At the ML-DFT-r2SCAN level, Cu1 O1 Rb1 (space group No. 139) (remark: without LO-TO splitting) shows a highest zone-center phonon of 619 cm-1. At the ML-DFT-r2SCAN level, PdCr3Te8 (space group R-3m) (remark: without LO-TO splitting) shows a highest zone-center phonon of 236 cm-1.